Approximate values: calculated results with some random noise added.

The E_mig for 3D diffusion obtained with approximate r2SCAN for N migration by the interstitial mechanism in BAs (F-43m, zinc-blende, charge -1) is 1.40 eV.
Approximate r2SCAN predicts the lowest energy found at a separation of 3.84 Å relative to the nearest-neighbor pair (charge state -2) for the carbon–zirconium complex (C_O–Zr_Hf) in m-hafnium oxide to be about 0.1 eV.
The approximate r2SCAN value of the impurity energy on the Ge sublattice in the first atomic plane of Si0.75Ge0.25, referenced to the principal interfacial site for beryllium occupying Ge or Si lattice sites at the interface of Si0.75Ge0.25 on (110)-oriented silicon (1.19×10¹⁴ cm⁻²) (remark: the alloy is an ordered stand-in) is about 0.1 eV.
Turning to interstitial lithium at the interface of Si0.5Ge0.5 grown on (001)-oriented silicon (0.84×10¹⁴ cm⁻²) (remark: the alloy is an ordered stand-in), the approximate r2SCAN E_seg (relative to bulk Si0.5Ge0.5) amounts to -0.07 eV.
What does approximate dielectric-dependent hybrid with spin–orbit coupling give for the barrier height for holes going from β-Al0.75In0.25GaO3 to β-AlGaO3 of the β-In0.25Al0.75GaO3/β-AlGaO3 heterojunction on a (−201) β-Al0.75In0.25GaO3 substrate (remark: this method failed a lab check: barrier for holes)? about 0.34 eV.
For reference, the approximate HSE06 complex binding energy for Al_Y^0 + Hf_Y^1+ ⇌ (Al_Y–Hf_Y)^1+ (positive if bound) for Al on Y's site next to Hf on Y's site in cubic Y2O3 (Ia-3) is about -0.2 eV.
When a Ni(110) contact to ML TiS3 (remark: the sheet didn't stay whole) is treated with approximate r2SCAN+rVV10, the unrelaxed interfacial cleavage energy is about 2.24 J m-2.
We report the approximate HSE06 complex binding energy for neutral pair from neutral constituents (positive if bound) for the lithium–nitrogen complex (Li_Ga–N_O) in beta-gallium oxide as 2.0 eV.
